Machine-learning estimates, not calculations

Q: What does surrogate DFT-HSE06 give for the gallium-vacancy pair (Ga_O–v_Zn) in InGaZnO4 (IGZO) (P2/m) (atomically ordered alloy)?
A: The binding energy Eb (energy released on pairing) for neutral pair from neutral constituents is 5.38 eV.